Machine-learning estimates, not calculations

{"formula": "C", "sg": "Fd-3m", "case": "H on C's site next to a vacancy of C", "xc": "ML-predicted HSE06", "complex binding energy for neutral pair from neutral constituents (positive if bound) [eV]": 4.45}
{"formula": "monoclinic HfO2", "sg": "P21/c", "case": "N on O's site next to a vacancy of O", "xc": "ML-predicted HSE06", "complex binding energy for (N_O–Vac_O) (q = 0) formed from N_O (q = -1) + Vac_O (q = +1) (positive if bound) [eV]": 0.44}
{"formula": "β-Ga2O3", "sg": "C2/m", "case": "Sr on Ga's site next to interstitial Ga", "xc": "surrogate HSE06", "complex binding energy for (Sr_Ga–Ga_i) (q = 0) formed from Sr_Ga (q = -1) + Ga_i (q = +1) (positive if bound) [eV]": 0.74}
{"formula": "corundum (Al2O3)", "case": "Be_Al–Be_Al", "xc": "ML-estimated HSE06", "remark": "shallow levels aren't counted", "(2-/-) level relative to the valence band maximum [eV]": 2.05}
{"formula": "cubic CeO2", "case": "Sb_Ce–W_Ce", "xc": "surrogate HSE06", "remark": "shallow levels aren't counted", "(2-/-) level relative to the valence band maximum [eV]": 3.48}
{"formula": "α-quartz SiO2", "case": "K_i–Na_i", "xc": "ML-estimated HSE06", "complex binding energy for E_F at the VBM (positive if bound) [eV]": -0.96}
{"formula": "wurtzite AlN", "sg": "P63mc, no. 186", "case": "Ta_Al–Y_Al", "xc": "surrogate HSE06", "complex binding energy for (Ta_Al–Y_Al) (q = 0) formed from Ta_Al (q = 0) + Y_Al (q = 0) (positive if bound) [eV]": 0.39}
{"formula": "beta-Si3N4", "sg": "P63/m", "case": "C on Si's site next to Sn on Si's site", "xc": "ML-predicted HSE06", "complex binding energy for E_F at midgap (positive if bound) [eV]": 0.45}